a film of Sr on AlAs(001) was studied in ML-r2SCAN meta-GGA, where its interface energy equals -1.8 J/m².
Within ML-r2SCAN meta-GGA, a film of TaCo3 on InAlP2(001) is found to have an interface energy of 0.7 J/m².
Within ML-r2SCAN meta-GGA, a film of LaS on AlN(0001) is found to have an interface energy of 1.7 J/m².
a film of Ti3Pt5 on Si(001), with interfacial N was studied in ML-r2SCAN meta-GGA, where its interface energy equals 0.3 J/m².
Within ML-r2SCAN meta-GGA, a film of PdSi on BeTe(001) is found to have an interface energy of 0.9 J/m².
RhGa on Si(001), with segregated Ga was studied in ML-r2SCAN meta-GGA, where its interface energy equals 0.5 J/m².
a film of Ti5Ge3 on In2AsP(110) was studied in ML-r2SCAN meta-GGA, where its interface energy equals 0.3 J/m².
a film of CaAl2 on InAs(001) was studied in ML-r2SCAN meta-GGA, where its interface energy equals -0.3 J/m².
a film of Ni2B on CdSe(0001) was studied in ML-r2SCAN meta-GGA, where its interface energy equals 1.5 J/m².
Within ML-r2SCAN meta-GGA, a film of TaRu on F-terminated diamond(001) is found to have an interface energy of -2.0 J/m².
Within ML-r2SCAN meta-GGA, a film of Mn2Ga5 on Si(001) is found to have an interface energy of 1.6 J/m².
a film of ErGa3 on AlGaSb2(001) was studied in ML-r2SCAN meta-GGA, where its interface energy equals 0.4 J/m².